two-layer PdO$_{2}$ slab | ML-r2SCAN+rVV10 (remark: this method failed a lab check) | work of separation W$_{sep}$: 0.38 J/m²
two-layer TaPSe$_{4}$ slab | ML-r2SCAN+rVV10 (remark: this method failed a lab check) | work of separation W$_{sep}$: 0.29 J/m²
bilayer SrHCl | ML-r2SCAN+rVV10 (remark: this method failed a lab check) | work of separation W$_{sep}$: 0.37 J/m²
two-layer CuTe$_{2}$I slab | ML-r2SCAN+rVV10 (remark: this method failed a lab check) | work of separation W$_{sep}$: 0.30 J/m²
bilayer SbI3 | ML-r2SCAN+rVV10 (remark: this method failed a lab check) | work of separation W$_{sep}$: 0.19 J/m²
two-layer FeTe slab | ML-r2SCAN+rVV10 (remark: this method failed a lab check) | work of separation W$_{sep}$: 0.32 J/m²
double-layer Zr2SiPTe2 | ML-r2SCAN+rVV10 (remark: this method failed a lab check) | work of separation W$_{sep}$: 0.41 J/m²
two-layer RhBr$_{3}$ slab | ML-r2SCAN+rVV10 (remark: this method failed a lab check) | work of separation W$_{sep}$: 0.23 J/m²
two-layer RhTe slab | ML-r2SCAN+rVV10 (remark: this method failed a lab check) | work of separation W$_{sep}$: 0.69 J/m²
two-layer SiAs slab | ML-r2SCAN+rVV10 (remark: this method failed a lab check) | work of separation W$_{sep}$: 0.26 J/m²
bilayer SbPO3 | ML-r2SCAN+rVV10 (remark: this method failed a lab check) | work of separation W$_{sep}$: 0.32 J/m²
bilayer LuOI | ML-r2SCAN+rVV10 (remark: this method failed a lab check) | work of separation W$_{sep}$: 0.26 J/m²
two-layer YTe$_{2}$Se slab | ML-r2SCAN+rVV10 (remark: this method failed a lab check) | work of separation W$_{sep}$: 0.39 J/m²
two-layer Pd$_{2}$SbTe$_{2}$ slab | ML-r2SCAN+rVV10 (remark: this method failed a lab check) | work of separation W$_{sep}$: 0.59 J/m²
two-layer Sb$_{3}$Se$_{4}$ slab | ML-r2SCAN+rVV10 (remark: this method failed a lab check) | work of separation W$_{sep}$: 0.33 J/m²
two-layer AsI$_{3}$ slab | ML-r2SCAN+rVV10 (remark: this method failed a lab check) | work of separation W$_{sep}$: 0.21 J/m²
two-layer V$_{2}$CuS$_{4}$ slab | ML-r2SCAN+rVV10 (remark: this method failed a lab check) | work of separation W$_{sep}$: 0.42 J/m²
two-layer Ca$_{2}$Te slab | ML-r2SCAN+rVV10 (remark: this method failed a lab check) | work of separation W$_{sep}$: 0.36 J/m²
two-layer NbS$_{3}$ slab | ML-r2SCAN+rVV10 (remark: this method failed a lab check) | work of separation W$_{sep}$: 0.34 J/m²
bilayer La2PI2 | ML-r2SCAN+rVV10 (remark: this method failed a lab check) | work of separation W$_{sep}$: 0.21 J/m²
bilayer NiTe | ML-r2SCAN+rVV10 (remark: this method failed a lab check) | work of separation W$_{sep}$: 0.61 J/m²
double-layer IrI3 | ML-r2SCAN+rVV10 (remark: this method failed a lab check) | work of separation W$_{sep}$: 0.25 J/m²
two-layer TaPtTe$_{5}$ slab | ML-r2SCAN+rVV10 (remark: this method failed a lab check) | work of separation W$_{sep}$: 0.35 J/m²
bilayer HfNBr | ML-r2SCAN+rVV10 (remark: this method failed a lab check) | work of separation W$_{sep}$: 0.25 J/m²
two-layer NbZrSe$_{3}$ slab | ML-r2SCAN+rVV10 (remark: this method failed a lab check) | work of separation W$_{sep}$: 0.36 J/m²
bilayer GaSiTe | ML-r2SCAN+rVV10 (remark: this method failed a lab check) | work of separation W$_{sep}$: 0.26 J/m²
two-layer MoZnTeO$_{6}$ slab | ML-r2SCAN+rVV10 (remark: this method failed a lab check) | work of separation W$_{sep}$: 0.54 J/m²
Pt bilayer | ML-r2SCAN+rVV10 (remark: this method failed a lab check) | work of separation W$_{sep}$: 0.47 J/m²
two-layer TaNi$_{2}$S$_{2}$ slab | ML-r2SCAN+rVV10 (remark: this method failed a lab check) | work of separation W$_{sep}$: 0.38 J/m²
Bi bilayer | ML-r2SCAN+rVV10 (remark: this method failed a lab check) | work of separation W$_{sep}$: 0.37 J/m²
two-layer Ca$_{2}$CuS$_{2}$I$_{2}$ slab | ML-r2SCAN+rVV10 (remark: this method failed a lab check) | work of separation W$_{sep}$: 0.24 J/m²
two-layer TaNi$_{2}$Se$_{3}$ slab | ML-r2SCAN+rVV10 (remark: this method failed a lab check) | work of separation W$_{sep}$: 0.34 J/m²